Estimates for ideal, clean interfaces

Pnma NiGe(101) grown on C2/m TiO(001) / surrogate r2SCAN+rVV10 / interfacial work of separation: 2.35 J/m2
Pm$\bar{3}$m PdCu$_3$(100) grown on P6$_3$/mmc YCuO$_2$(10$\bar{1}$0) / surrogate r2SCAN+rVV10 (remark: this method failed a lab check: work of separation) / interfacial work of separation: 1.39 J/m2
I4$_1$md TaP(001) grown on Pnma BaI$_2$(100) / surrogate r2SCAN+rVV10 (remark: this method failed a lab check: work of separation) / interfacial work of separation: 0.99 J/m2
Cmcm HfSi$_2$(010) grown on Fd$\bar{3}$m YIr$_2$(110) / surrogate r2SCAN+rVV10 / interfacial work of separation: 4.84 J/m2
Fm$\bar{3}$m ErSb(100) grown on I4$_1$md NbP(001) / surrogate r2SCAN+rVV10 / interfacial work of separation: 2.55 J/m2
Pm$\bar{3}$m Na$_3$OCl(110) grown on Fm$\bar{3}$m LiI(100) / surrogate r2SCAN+rVV10 / interfacial work of separation: 0.3 J/m2
Ta(110) on CaTiO3(100) (orthorhombic perovskite structure) / surrogate r2SCAN+rVV10 (remark: this method failed a lab check: a work of adhesion's change between two substrates) / interfacial work of separation: 2.12 J/m2
Fm$\bar{3}$m Ir$_2$P(111) grown on Pm$\bar{3}$m Ni$_3$Ge(111) / surrogate r2SCAN+rVV10 / interfacial work of separation: 3.52 J/m2
Cu(111)–Ti-terminated Ti$_3$AlC$_2$(0001) (312 MAX structure) interface / surrogate r2SCAN+rVV10 (remark: this method has passed no lab check, and failed one on pairs that react) / interfacial work of separation: 4.12 J/m2
Pm$\bar{3}$m Ti$_3$AlC(100) grown on I$\bar{4}$ ZnAl$_2$Te$_4$(100) / surrogate r2SCAN+rVV10 (remark: this method failed a lab check: work of separation) / interfacial work of separation: 1.55 J/m2
P4/mbm V$_3$B$_2$(110) grown on Pnma Sb$_2$Se$_3$(100) / surrogate r2SCAN+rVV10 (remark: this method failed a lab check: work of separation) / interfacial work of separation: 3.08 J/m2
R$\bar{3}$c InF$_3$(10$\bar{1}$4) grown on P6$_3$/mmc GaSe(0001) / surrogate r2SCAN+rVV10 / interfacial work of separation: 0.35 J/m2